Machine-learning estimates, not calculations

Pm-3m ScAl3(110) on I-42d MgGeP2(101) by ML-r²SCAN+rVV10 (remark: this method failed a lab check: work of separation) -> work of separation 1.63 J/m²
monoclinic Nb₂O₅ (100) covered by cubic VRh₃ (110) by ML-r²SCAN+rVV10 (remark: this method failed a lab check: work of separation) -> work of separation 2.29 J/m²
rhombohedral HgIn (101̄4) covered by hexagonal Ru (0001) by ML-r²SCAN+rVV10 -> work of separation 2.61 J/m²
Fm-3m VN(100) on Fm-3m ScAs(100) by ML-r²SCAN+rVV10 -> work of separation 1.11 J/m²